Machine-learning estimates, not calculations

* SiGe, ordered as zinc blende (the real alloy is random), nearest-neighbor pair of the Si vacancy and Sc substituting for Ge: ML-predicted HSE06 pair binding energy at total charge +1 1.51 eV
* C (Fd-3m), Au on the C sublattice adjacent to the Cl-on-C substitution: ML-estimated HSE06 binding energy with pair and constituents neutral 6.82 eV